{"compound": "Mg2InPN4", "space_group": "Pmn21", "system": "N-on-In antisite defect", "method": "ML-HSE06", "remark": "further charges may be stable", "(0/1−) level's depth below the conduction band minimum [eV]": 1.05}
{"compound": "ScVO2(SeO3)2", "space_group": "P21/c", "system": "Pt on O's site", "method": "ML-HSE06", "remark": "further charges may be stable", "(0/1−) level's depth below the conduction band minimum [eV]": 1.48}
{"compound": "CNAS (Ca3Al3NbSi2O14)", "system": "Ti-on-Al substitution", "method": "ML-HSE06", "remark": "further charges may be stable", "(0/1−) level's depth below the conduction band minimum [eV]": 0.80}
{"compound": "cadmium germanium arsenide", "space_group": "I-42d", "system": "Al-on-Ge substitution", "method": "ML-r2SCAN+rVV10 with HSE06 band edges", "remark": "further charges may be stable", "(0/1−) level's depth below the conduction band minimum [eV]": 0.50}
{"compound": "CaTe2O5", "space_group": "P21/c", "system": "Cl-on-O substitution", "method": "ML-HSE06", "remark": "further charges may be stable", "(0/1−) level's depth below the conduction band minimum [eV]": 1.62}
{"compound": "Al2BiSb", "space_group": "I-42d", "system": "Li-on-Al substitution", "method": "ML-r2SCAN+rVV10 with HSE06 band edges", "remark": "further charges may be stable", "(0/1−) level's depth below the conduction band minimum [eV]": 1.13}
{"compound": "YCuSe2", "space_group": "C2/m", "system": "Mn-on-Cu substitution", "method": "ML-HSE06", "remark": "further charges may be stable", "(0/1−) level's depth below the conduction band minimum [eV]": 0.02}
{"compound": "Zn4Te3Se", "space_group": "P-43m", "system": "Ga-on-Zn substitution", "method": "ML-r2SCAN+rVV10 with HSE06 band edges", "remark": "further charges may be stable", "(0/1−) level's depth below the conduction band minimum [eV]": 0.13}